Calculated results with some random noise added

- beta-silicon nitride, vacancy-C pair (V_{N}–C_{N}): approximate DFT-HSE06 binding energy (positive if they attract) (between neutral defects) 1.72 eV
- m-zirconia, Y-Cl pair (Y_{Zr}–Cl_{O}): approximate DFT-HSE06 binding energy (positive if they attract) (Cl_O(+1) + Y_Zr(-1) → Cl_O–Y_Zr(0)) 0.83 eV
- monoclinic gallium oxide, N-Li pair (N_{O}–Li_{Ga}): approximate DFT-HSE06 transition level above valence band (0/-2) 2.99 eV
- wurtzite gallium nitride (P6_3mc), Mn-C pair (Mn_{Ga}–C_{Ga}): approximate DFT-HSE06 binding energy (positive if they attract) (C_Ga(+1) + Mn_Ga(+1) → C_Ga–Mn_Ga(+2)) 0.26 eV
- monoclinic hafnium oxide, Ti-In pair (Ti_{Hf}–In_{Hf}): approximate DFT-HSE06 transition level above valence band (-2/-3) 5.35 eV
- 4H-silicon carbide, O-Si pair (O_{i}–Si_{C}): approximate DFT-HSE06 binding energy (positive if they attract) (Fermi level at the conduction band's bottom) -0.3 eV
- diamond-cubic germanium, Si-Sb pair (Si_{Ge}–Sb_{Ge}): approximate DFT-HSE06 binding energy (positive if they attract) (Fermi level at the valence band's top) -0.21 eV
- ordered Hf0.5Zr0.5O2 (Pc), vacancy-W pair (V_{Hf}–W_{Hf}), ordered alloy structure: approximate DFT-HSE06 (remark: some electrons of W_Hf–v_Hf(-7) may be the host's own; W_Hf–v_Hf(-7) may not be converged; W_Hf–v_Hf can rearrange into a lower defect; some electrons of W_Hf(-3) may be the host's own; v_Hf can rearrange into a lower defect; a level of W_Hf–v_Hf may be missing) binding energy (positive if they attract) (W_Hf(-3) + v_Hf(-4) → W_Hf–v_Hf(-7)) -1.11 eV
- BeO (P63mc), Sc migration by the vacancy mechanism, wurtzite, on Be's site, paired with a vacancy of Be, charge -1: approximate DFT-HSE06 migration barrier (within the (0 0 1) plane) 2.39 eV
- c-silicon, Se-In pair (Se_{Si}–In_{Si}): approximate DFT-HSE06 (remark: at or just beyond a band edge in HSE06) transition level above valence band (0/-1) 1.34 eV
- TiO2 (I41/amd), Cl migration by the vacancy mechanism, anatase, on O's site, paired with a vacancy of O, charge +3: approximate DFT-HSE06 (remark: The r2SCAN search in 96 sites also met a path whose top is at only about 1.5 eV) migration barrier (in all three dimensions) 1.56 eV
- cubic Sc2O3 (Ia-3), F on O's site next to N on O's site: approximate DFT-HSE06 binding energy (positive if they attract) (F_O(+1) + N_O(+1) → F_O–N_O(+2)) 0.25 eV
- cubic indium oxide, Mo-F pair (Mo_{In}–F_{O}): approximate DFT-HSE06 binding energy (positive if they attract) (between neutral defects) -0.47 eV
- theta-alumina, vacancy-N pair (V_{Al}–N_{O}): approximate DFT-HSE06 (remark: N_O–v_Al(-3) may not be converged; N_O–v_Al can rearrange into a lower defect) transition level above valence band (-2/-3) 3.56 eV
- zinc-blende indium phosphide, interstitial C diffusion, net charge 0, unpaired electrons: 2: approximate DFT-r2SCAN (remark: If the spin changes on the way, to 0 unpaired electrons, the barrier in r2SCAN could be as low as 1.05 eV; If the spin changes on the way, to 0 unpaired electrons, the barrier in HSE06 could be as low as 1.12 eV) migration barrier (in all three dimensions) 1.05 eV
- HfSiO4 (I41/amd), B on Si's site next to Y on Hf's site: approximate DFT-HSE06 binding energy (positive if they attract) (B_Si(0) + Y_Hf(-1) → B_Si–Y_Hf(-1)) 0.49 eV
- 2H-tungsten disulfide (P6_3/mmc), H-N pair (H_{i}–N_{S}): approximate DFT-HSE06 binding energy (positive if they attract) (N_S(-1) + H_i(+1) → N_S–H_i(0)) 2.93 eV
- quartz-type germanium dioxide, Y-for-Ge substitution: approximate DFT-HSE06 (remark: Y_Ge can rearrange into a lower defect; the host may rearrange around Y_Ge(+1); the host may rearrange around Y_Ge(+2); a lower state of Y_Ge(+2) may be missing) transition level below conduction band (+2/+1) 5.15 eV